compound, symmetry, method, "E_onset (direct absorption, α = 10/μm) [eV]"
monoclinic ScBiNa₂Se₄, "P2/m, #10", ML-r²SCAN shifted to the HSE06 gap + SOC, 2.3
hexagonal Zn₂ScP₂, "P6₃/mmc, #194", ML-r²SCAN shifted to the HSE06 gap, 1.6